Approximate values from a learned model (not calculations)

Task: estimate the ML-r2SCAN result for PrBO3 (R-3c, no. 167).
Answer: polaron effective mass m*p (electron) 3.23 m₀

Q: What does ML-r2SCAN give for K3AlO3 (C2/m, no. 12)?
A: The polaron effective mass m*p (electron) is 0.96 m₀.

Task: estimate the ML-r2SCAN result for MgNi(CN)4 (P42/mcm, no. 132).
Answer: polaron effective mass m*p (electron) 5.0 m₀

Q: What does ML-r2SCAN give for Tl3AuS2 (R-3c)?
A: The polaron effective mass m*p (electron) is 0.385 m₀.

Task: estimate the ML-r2SCAN result for Sc2Te2Se (Fdd2, no. 43).
Answer: polaron effective mass m*p (electron) 0.76 m₀

Task: estimate the ML-r2SCAN result for Sn4WSiO9 (Cm, no. 8).
Answer: polaron effective mass m*p (electron) 4.4 m₀

Task: estimate the ML-r2SCAN result for CuGaTeSe (I212121, no. 24).
Answer: polaron effective mass m*p (electron) 0.077 m₀

Task: estimate the ML-r2SCAN result for RbNa2TbV2O8 (P21/c, no. 14).
Answer: polaron effective mass m*p (electron) 13.0 m₀

Q: What does ML-r2SCAN+rVV10 and r2SCAN give for ErSAt (Pmmn, no. 59)?
A: The polaron effective mass m*p (electron) is 1.01 m₀.

Task: estimate the ML-r2SCAN result for Y2ScAlS6 (R3, no. 146).
Answer: polaron effective mass m*p (electron) 1.71 m₀

Task: estimate the ML-r2SCAN+rVV10 and r2SCAN result for Sr3InAs3 (Cmce).
Answer: polaron effective mass m*p (electron) 0.378 m₀

Task: estimate the ML-r2SCAN result for LaScO3 (R-3c, no. 167).
Answer: polaron effective mass m*p (electron) 3.77 m₀